Compound & Symmetry & Case & Theory & Result \\
\hline
BaC2Ca2F2S6 & Cmcm & temperature: 300 K & ML-DFT-r2SCAN & percentage share of four-phonon interactions in the scattering of heat-conducting phonons 18.7 \\
Pd7Se8Tm3 & P3m1 & - & ML-r²SCAN+rVV10 & reflectance at the dip 31.3 % \\
PtAuTe4 & P-3m1 & - & ML-DFT-r2SCAN & reflectance at 550 nm 74.5 % \\
Nd4O26S4Te4 & P-1 & - & ML-DFT-r2SCAN & mean sound speed 2.42 km s⁻¹ \\